Surrogate-model predictions

[surrogate r2SCAN+rVV10] cubic LuS(100)/orthorhombic AlGaN2(010) [wurtzite (10-10)] junction (remark: this method failed a lab check: work of separation): separation work = 1.73 J/m2